Rough figures, taken from calculations and perturbed at random

We ran approximate HSE06 on a complex of the F_i defect and S occupying one O site at nearest-neighbour separation in low quartz (SiO2) (remark: S_O–F_i(+3) can rearrange into a lower defect; S_O–F_i(+3) may not be converged; the host may rearrange around S_O–F_i(+3)) and found that its +3/+1 thermodynamic level (from VBM) is 0.22 eV.
We ran approximate HSE06 on the Mg_Cu-H_i pair in cuprite (Cu2O) (remark: the host may rearrange around Mg_Cu–H_i(+1)) and found that its binding energy (positive if they attract) (Fermi level at the valence band's top) is -0.17 eV.
We ran approximate HSE06 on N on O's site next to Si on Ga's site in crystalline InGaZnO4, with Ga and Zn ordered in rows and found that its complex binding energy with E_F at mid-gap is -0.1 eV.
When Al(i)(+3) in ZnS (zinc-blende) is calculated with approximate HSE06 (remark: In r2SCAN a form with the displaced host atom further from the guest, or the host further rearranged, lies up to 0.3 eV below the lowest compact form), the migration barrier (in all three dimensions) is 1.39 eV.